Estimates for ideal, clean interfaces

[surrogate r²SCAN+rVV10] Sb2Se3(101) with a SrTiO3(110) overlayer: interface separation energy = 0.54 J/m^2
[surrogate r²SCAN+rVV10] Ba2ZnBi2(011) with a ZrSi2(021) overlayer (remark: this method failed a lab check: work of separation): interface separation energy = 1.28 J/m^2
[surrogate r²SCAN+rVV10] Ag2SeO4(011) with a CaPtO3(110) overlayer: interface separation energy = 1.14 J/m^2
[surrogate r²SCAN+rVV10] ZrTe(10-10) with a Hf3Si2(110) overlayer: interface separation energy = 2.1 J/m^2
[surrogate r²SCAN+rVV10] TiSi2(010) (Cmcm) with a Ta2Se3(10-1) overlayer: interface separation energy = 1.44 J/m^2
[surrogate r²SCAN+rVV10] LaGaO3(120) covered by Ca(111) (remark: this method failed a lab check: a work of adhesion's change between two substrates): work of interfacial separation per unit area = 2.08 J/m^2
[surrogate r²SCAN+rVV10] Pm-3m HoMg(110) on Fm-3m Pb(111): interface separation energy = 1.57 J/m^2
[surrogate r²SCAN+rVV10] Cmcm VB(111) on Cmcm ZrSi(111): interface separation energy = 3.73 J/m^2
[surrogate r²SCAN+rVV10] Sc(0001) on MgTiO3(0001) (ilmenite structure) (remark: this method failed a lab check: a work of adhesion's change between two substrates): work of interfacial separation per unit area = 2.63 J/m^2
[surrogate r²SCAN+rVV10] P63/mmc Ta3AlC2(0001) on R-3m RbDyS2(0001) (remark: this method failed a lab check: work of separation): interface separation energy = 0.35 J/m^2
[surrogate r²SCAN+rVV10] Cu(110) with a SrPd5(0001) overlayer: interface separation energy = 3.49 J/m^2
[surrogate r²SCAN+rVV10] LaZn5(10-10) with a Ni(100) overlayer: interface separation energy = 3.62 J/m^2
[surrogate r²SCAN+rVV10] P63mc MoN(11-20) on Pnma Sr2Ge(010) (remark: this method failed a lab check: work of separation): interface separation energy = 2.25 J/m^2
[surrogate r²SCAN+rVV10] W(110) on NiGe(210) (MnP structure) (remark: this method has passed no lab check, and failed one on pairs that react): work of interfacial separation per unit area = 3.61 J/m^2
[surrogate r²SCAN+rVV10] Ni2In3(10-10) with an Os(10-10) overlayer: interface separation energy = 4.42 J/m^2
[surrogate r²SCAN+rVV10] AlInP2(112) [zincblende (110)] with a Nb2AlC(0001) overlayer (remark: this method failed a lab check: work of separation): interface separation energy = 3.12 J/m^2
[surrogate r²SCAN+rVV10] P42/mnm SnO2(100) on Fm-3m SrSe(100): interface separation energy = 0.58 J/m^2
[surrogate r²SCAN+rVV10] AlF3(0001) with a MoP(10-11) overlayer (remark: this method failed a lab check: work of separation): interface separation energy = 0.59 J/m^2
[surrogate r²SCAN+rVV10] P63/mmc AuSn(10-10) on P63/mmc Zr(10-10): interface separation energy = 2.85 J/m^2
[surrogate r²SCAN+rVV10] NiSi3P4(100) with a HfB12(100) overlayer (remark: this method failed a lab check: work of separation): interface separation energy = 2.48 J/m^2
[surrogate r²SCAN+rVV10] Co2FeAl(111) with a TaS3(10-2) overlayer: interface separation energy = 2.25 J/m^2
[surrogate r²SCAN+rVV10] BaSnF6(10-10) with a V3Ge(100) overlayer (remark: this method failed a lab check: work of separation): interface separation energy = 1.07 J/m^2
[surrogate r²SCAN+rVV10] Si2N2O(100) with an YCrO3(001) overlayer: interface separation energy = 3.35 J/m^2
[surrogate r²SCAN+rVV10] TbMg(110) with a ThIr5(0001) overlayer: interface separation energy = 4.33 J/m^2
[surrogate r²SCAN+rVV10] Zr(0001) with a SrPd2(111) overlayer: interface separation energy = 2.5 J/m^2
[surrogate r²SCAN+rVV10] As2Se3(010) with a δ-NbN(100) overlayer (remark: this method failed a lab check: work of separation): interface separation energy = 0.69 J/m^2
[surrogate r²SCAN+rVV10] MoO2(100) covered by La(111) (remark: this method has passed no lab check, and failed one on pairs that react): work of interfacial separation per unit area = 2.57 J/m^2
[surrogate r²SCAN+rVV10] CdF2(111) with a NbIr3(100) overlayer (remark: this method failed a lab check: work of separation): interface separation energy = 1.68 J/m^2
[surrogate r²SCAN+rVV10] LiBr(100) with a NbGa3(112) overlayer (remark: this method failed a lab check: work of separation): interface separation energy = 0.44 J/m^2
[surrogate r²SCAN+rVV10] RbNdS2(0001) with a Nb2Se(001) overlayer (remark: this method failed a lab check: work of separation): interface separation energy = 0.27 J/m^2
[surrogate r²SCAN+rVV10] R-3m Ti5Al2C3(0001) on Fm-3m Ag(111): interface separation energy = 3.26 J/m^2
[surrogate r²SCAN+rVV10] LaCu2(10-11) with a CuTe(001) overlayer: interface separation energy = 1.46 J/m^2